Machine-learning estimates, not calculations

Formula  Method  Remark  Work of separation W_sep [J/m²]
body-centered cubic Li (110)/cubic SrPd2 (111)  estimated r²SCAN+rVV10  -  1.7
anti-ThCr2Si2-type La2BiO2 (103)/monoclinic In2Ge2O7 (110)  estimated r²SCAN+rVV10  this method failed a lab check: work of separation  1.5
B2 HoHg (100)/WC-type ZrTe (10-11)  estimated r²SCAN+rVV10  -  2.4
hexagonal Hf3Al3C5 (0001)/hexagonal HfB2 (11-20)  estimated r²SCAN+rVV10  -  3.3
Rh (111)/TiSi2 (001) (C49 structure)  estimated r²SCAN+rVV10  this method has passed no lab check, and failed one on pairs that react  4.9
cubic Rb2Se (110)/tetragonal CdZnTe2 (100) [zincblende (110)]  estimated r²SCAN+rVV10  -  0.5
tetragonal TiAlN2 (001) [rock salt (100)]/tetragonal BiOI (001)  estimated r²SCAN+rVV10  this method failed a lab check: work of separation  1
Ru (0001)/CaCO3 (10−14) (calcite type)  estimated r²SCAN+rVV10  this method failed a lab check: a work of adhesion's change between two substrates  0.9
hexagonal MnBi (10-10)/SiC (110) (F-43m)  estimated r²SCAN+rVV10  this method failed a lab check: work of separation  1.9
cubic CoSi2 (110)/D03 LaMg3 (111)  estimated r²SCAN+rVV10  -  3
orthorhombic FeAl6 (100)/monoclinic CuAl (11-2)  estimated r²SCAN+rVV10  -  2.9
P213 PtAl(111) on P63/mmc Be(0001)  estimated r²SCAN+rVV10  -  3.4
hexagonal Ru2B3 (10-12)/orthorhombic Mo2C (101)  estimated r²SCAN+rVV10  -  4.8
hexagonal Ti2GaC (0001)/hexagonal Sc5Ge3 (10-10)  estimated r²SCAN+rVV10  -  3.6
orthorhombic PtO2 (010)/α-CaF2 (110)  estimated r²SCAN+rVV10  -  0.4
P42/ncm AuBr(001) on Fm-3m AgBr(100)  estimated r²SCAN+rVV10  -  0.4
cubic Ir3Ge7 (100)/cubic Fe (100)  estimated r²SCAN+rVV10  -  3.9
hexagonal ScB2 (0001)/6H SiC (0001)A  estimated r²SCAN+rVV10  this method failed a lab check: work of separation  4.1
α-Ti3SiC2 (0001)/orthorhombic BaPd (010)  estimated r²SCAN+rVV10  -  2
cubic Rb2SnCl6 (110)/cubic antiperovskite Sr3BiN (110)  estimated r²SCAN+rVV10  -  1.1
cubic SrTe (100)/tetragonal AgTaF6 (001)  estimated r²SCAN+rVV10  -  0.9
B2 ThTe (110)/tetragonal Pd4Se (110)  estimated r²SCAN+rVV10  -  3.7
trigonal Co2AlSi2 (11-20)/orthorhombic AlTaO4 (010)  estimated r²SCAN+rVV10  this method failed a lab check: work of separation  1.3
orthorhombic ZrSi (001)/rhombohedral RbLaO2 (0001)  estimated r²SCAN+rVV10  this method failed a lab check: work of separation  0.3